Machine-learning estimates, not calculations

Calculations on a film of orthorhombic Pt3Ge2 (001) on cubic Nb3Te (111) with ML-predicted r2SCAN+rVV10 yield an interface separation energy of 3.3 J/m^2.

Calculations on a film of tetragonal BST50 (110) [perovskite (100)] on cubic strontium titanate (100) with ML-predicted r2SCAN+rVV10 yield an interface separation energy of 2.9 J/m^2.

Calculations on a film of cubic germanium telluride (100) on tetragonal barium trisulfide (001) with ML-predicted r2SCAN+rVV10 yield an interface separation energy of 0.3 J/m^2.

Calculations on a film of tetragonal titanium aluminide (110) on tetragonal silver indium telluride (001) with ML-predicted r2SCAN+rVV10 (remark: this method failed a lab check: work of separation) yield an interface separation energy of 1.8 J/m^2.

With ML-predicted r2SCAN+rVV10, we obtain for a film of cubic potassium chloride (110) on orthorhombic yttrium scandate (100) an interface separation energy of 0.6 J/m^2.

Calculations on a film of tetragonal pentamolybdenum trisilicide (100) on hexagonal terbium (10-11) with ML-predicted r2SCAN+rVV10 yield an interface separation energy of 3.5 J/m^2.

Calculations on P63/mmc PtSb(10-11) on P63/mmc ScTe(10-10) with ML-predicted r2SCAN+rVV10 yield an interface separation energy of 1.1 J/m^2.

With ML-predicted r2SCAN+rVV10, we obtain for Al-terminated Nb2AlC (0001) covered by nickel (111) (remark: this method has passed no lab check, and failed one on pairs that react) a work of interfacial separation per unit area of 4.5 J/m^2.